Surrogate-model predictions (not first-principles results):

Compound	Symmetry	Theory	Infrared intensity IIR of the strongest IR-active phonon [km/mol]
tetragonal barium fluoroiodide	P4/nmm	ML-r²SCAN+rVV10 and r²SCAN	290
Zn(BF4)2	C2/m	ML-r²SCAN+rVV10 and HSE06	1586
orthorhombic Au2 Cs2 Sn1	Fdd2	ML-r2SCAN	79
LiAl(CN2)2	P21/m	ML-r2SCAN	4072
triclinic B1 F5 Tl1	P-1	ML-r2SCAN	951
triclinic LiCoH4C8N10	P-1	ML-r2SCAN	2020
CaGa4O7	R-3c	ML-r2SCAN	1860
tetragonal Ag1 Al1 Cd2 O4	I-42m	ML-r2SCAN	1530
orthorhombic Mg1 O5 Sn2	Cmcm	ML-r2SCAN	1051
monoclinic Ag1 Bi1 O2	P2_1/m	ML-r²SCAN+rVV10 and r²SCAN	792
orthorhombic As1 Sb1 Sr3	Pmmn	ML-r²SCAN+rVV10 and r²SCAN	265
trigonal Al2 S6 Zn3	P3m1	ML-r²SCAN+rVV10 and r²SCAN	1240